compound; functional; remark; work of separation (WoS) [J m⁻²]
Rh(001) on Hf-ended HfB2(0001) (aluminium diboride structure); ML-r²SCAN+rVV10; this method failed a lab check; 6.29
Ta-ended TaB₂(0001)–Li(110) interface; ML-r²SCAN+rVV10; this method failed a lab check; 2.35
Al(111) on Pd2Si(0001) (Fe2P structure); ML-r²SCAN+rVV10; this method failed a lab check; 2.66
YAlO₃(001)–In(101) interface; ML-r²SCAN+rVV10; this method failed a lab check; 0.73
KCl(110)–Ni(001) interface; ML-r²SCAN+rVV10; this method failed a lab check; 0.63
CeO₂(110)–Fe(110) interface; ML-r²SCAN+rVV10; this method failed a lab check; 2.17
Ti-ended Ti₂SnC(0001)–CuPd(110) interface; ML-r²SCAN+rVV10; this method failed a lab check; 4.87
Mo₂C(110)–Cu₃Au(111) interface; ML-r²SCAN+rVV10; this method failed a lab check; 3.26
V₂C(111)–Ru(0001) interface; ML-r²SCAN+rVV10; this method failed a lab check; 4.46
V₂C(111)–CoAl(110) interface; ML-r²SCAN+rVV10; this method failed a lab check; 3.44
Ir(111) on Ta2Si(101) (CuAl2 structure); ML-r²SCAN+rVV10; this method failed a lab check; 5.41
TaSi₂(101̄1)–Pd(111) interface; ML-r²SCAN+rVV10; this method failed a lab check; 4.38